1. Hg₃(YO₃)₂ [P1̄], (011) surface plane: ML-r²SCAN IP 6.19 eV
2. SnTe [Fm3̄m], (100) surface plane: ML-r2SCAN+rVV10 IP 4.21 eV